Estimates, from a fitted model

For each compound: ML-estimated thermal conductivity [W/(m K)]; ML-estimated formation enthalpy [eV/atom]; ML-estimated average atomic volume [Å³/atom]; ML-estimated Young's modulus [GPa]
Sn3Se4Cl: 0.85, -0.54, 26.8, 36.0
RbIF2: 0.96, -1.95, 24.0, 21.2
LaTlS2: 1.22, -1.71, 28.5, 55
MgSiB2N4: 18.3, -1.25, 8.64, 364
SiTeI9Ba3OF5: 0.470, -1.94, 32.2, 19.4
LiHo0.93Gd0.07F4: 4.19, -4.06, 11.97, 91
Sc0.25Zr0.75F3.5: 3.20, -4.06, 13.77, 105
Na2SnSO6: 2.29, -1.93, 12.43, 83
CuIr2O5: 8.4, -0.79, 10.92, 150
WSiSn: 31.5, -0.07, 16.57, 299
Ca3Ge2Se7: 1.13, -1.27, 26.6, 46.9
La3Al5O12: 6.8, -3.62, 12.21, 203
SrCa2Sb2: 2.97, -1.17, 35.5, 47.4
Cu3VS2.61Se1.39: 2.94, -0.60, 19.95, 65
CsK8Ga3P6: 1.10, -0.59, 30.5, 27.8
Rb(MnSb)2: 1.85, -0.35, 28.9, 35.2
FeHTeO (P4/nmm, no. 129): 5.4, -0.76, 16.22, 44.6
BrCdCl: 1.28, -1.23, 26.8, 27.5
In2C2O7: 3.91, -1.71, 11.28, 115
Mo0.12Ti0.88C: 28.5, -0.90, 10.35, 475
PrEu2ClO4: 3.61, -3.41, 16.63, 113
HfZn2Sb2: 8.9, -0.34, 23.4, 88
La0.99Gd0.01CuSeO: 2.33, -2.23, 18.13, 91
GeBiO3: 2.44, -1.54, 15.01, 88